Machine-learning estimates, not calculations

formula  space group  system  method  result
4H-SiC  P6₃mc, no. 186  diffusion of C-site Zn via C vacancies, charge state 0  surrogate r²SCAN  migration barrier 4.62 eV
monoclinic HfO₂  -  Na atom occupying a Hf lattice site paired with the O vacancy  estimated HSE  E_bind for Na(Hf)[−3] + V(O)[+2] → (Na(Hf)-V(O))[−1] (positive = bound) 2.48 eV